formula & symmetry & case & functional & remark & result \\
\hline
a-Zr$_{0.89}$Mg$_{0.11}$O$_{1.57}$N$_{0.21}$ & - & - & ML-r²SCAN+rVV10 & a learned potential made the glass & energy of formation ΔEf -3.34 eV/atom \\
gadolinium aluminum oxide Gd3AlO6 & Ia-3, no. 206 & V(O)× center, μ_O at the O-rich limit & ML-r²SCAN & - & defect formation energy 6.15 eV \\
VMoN & P4/nmm & - & ML-GGA-PBEsol & - & ρ(300 K) 10.9 uOhm cm \\
amorphous Ta82Na18 oxide & - & - & ML-r²SCAN+rVV10 & a learned potential made the glass & Young's modulus 82 GPa \\
hafnium selenide HfSe & Pnma, no. 62 & - & ML-r²SCAN & - & bulk elastic modulus 125 GPa \\
NiGe(101)/NbGa3(112) stack & - & - & ML-r²SCAN+rVV10 & this method failed a lab check & separation work 2.87 J m-2 \\
silver indium tin sulfide Ag2In2SnS6 & C2/m, no. 12 & - & ML-r²SCAN & - & hole effective mass 0.65 m_e \\
FeH2Se2 & C2/m, no. 12 & - & ML-HSE & - & estimated energy band gap 0.50 eV \\
BeCu2SiS4 & Pmn2_1, no. 31 & Be/Cu site exchange, charge: 0 & ML-r²SCAN & - & antisite pair formation energy (nearby sites) 0.21 eV \\
PrScO3(100) contacted by RuAl(111), coincidence cell 2 & - & - & ML-r²SCAN+rVV10 with HSE06 band edges & this method failed a lab check; 4f levels left out & Schottky barrier to the conduction band 2.55 eV \\
ordered Sn0.5Ge0.5Te & P2_1/c, no. 14 & - & ML-GW (G0W0 from r²SCAN) & - & estimated energy band gap 0.88 eV \\
TiSb4SeS7 & P2_1/m, no. 11 & (30-1) face, from the bulk band edges & ML-r²SCAN+rVV10 & - & ionisation energy 5.64 eV \\
cobalt indium silicide Co2In2Si3 & P3m1, no. 156 & - & ML-r²SCAN & - & modulus of rigidity 51 GPa \\
P-6m2 WC(10-10) on I-42d CdSnP2(110) & - & - & ML-r²SCAN+rVV10 with HSE06 band edges & this method failed a lab check & Schottky barrier to the conduction band 0.05 eV \\
amorphous Bi14Te65S21 & - & - & ML-r²SCAN with HSE06's shift & a learned potential made the glass; this method failed a lab check & estimated Tauc bandgap Eg 0.67 eV \\
Li3La5GaB4Rh17 & P-1, no. 2 & - & ML-r²SCAN & - & modulus of rigidity 53 GPa \\
tin vanadium iodide SnV2I6 & R3m, no. 160 & - & ML-HSE & - & estimated energy band gap 2.55 eV \\
SrB2O4 & I-4 & - & ML-HSE & - & estimated energy band gap 7.80 eV \\
TiPtGe(110)/MgF2(110) heterojunction & - & - & ML-r²SCAN+rVV10 with HSE06 band edges & - & VBO (TiPtGe − MgF2) 6.41 eV \\
Be2Fe on Si(110), with segregated Sr & - & - & ML-r²SCAN with HSE06 band edges & this method failed a lab check & Schottky barrier to the conduction band 0.27 eV \\
Y-Mg-Pt compound YMg5Pt & Cmcm, no. 63 & - & ML-r²SCAN & - & bulk elastic modulus 55 GPa \\
amorphous Sn37Si12P27Te24 & - & - & ML-r²SCAN & a learned potential made the glass & static dielectric constant 29.6 \\
SiGe2C3O9 & P-1, no. 2 & (1-11) face & ML-r²SCAN+rVV10 & - & ionisation energy 6.77 eV \\
Nb-Ti-Al compound NbTiAl & P6_3/mmc, no. 194 & - & ML-GGA-PBEsol & - & E_f -0.34 eV/atom \\